Fm-3m YSb(100) on P21/c SrNb2O6(101) | ML-r²SCAN+rVV10 (remark: this method failed a lab check) | work of separation 0.77 J/m^2
TaNb2O6(110) surface (P-421m, #113) | ML-r2SCAN | surface formation energy 1.15 J/m^2
Mg2AlIr3(10-12) surface (P-3m1, #164) | ML-r2SCAN | work function 4.55 eV
K24Ta8O43 (P1, #1) | ML-HSE06 | estimated bandgap 4.26 eV
Sr2Ag3Mn2 (Cmcm) | ML-r2SCAN | unscreened plasma frequency 2.59 eV
Fe2Zr3 (Pnma), Zr and Fe on each other's sites, charge: 0 | ML-r2SCAN | energy required to interchange two atoms on nearby lattice sites 1.47 eV
ZrPtCuSi2 (I-4m2, #119) | ML-r2SCAN (remark: without LO-TO splitting) | highest Γ-point phonon frequency 485 cm-1
BaSnWO6 (P-31c, #163), migration of the Ba interstitial, ion charge: 2, path: the easiest | ML-HSE06 on a learned potential's paths | activation barrier for hopping 0.78 eV